# Approximate values from a learned model for materials that may not exist

We ran ML-HSE06 hybrid DFT on the (010) surface plane of monoclinic HfTi3Ge7TcF32 (#8) (from the bulk band edges) and found that its ionisation energy is 7.57 eV.

When the (100) surface plane of monoclinic AgZn(SO4)F (#15) (from the bulk band edges) is calculated with ML-HSE06 hybrid DFT, the ionisation energy is 7.83 eV.

We ran ML-HSE06 hybrid DFT on the (131) surface plane of orthorhombic MgSc2S4 (#65) (from the bulk band edges) and found that its ionisation energy is 6.18 eV.

We ran ML-HSE06 hybrid DFT on the (001) surface plane of monoclinic LaMoN3 (#15) (from the bulk band edges) and found that its ionisation energy is 6.27 eV.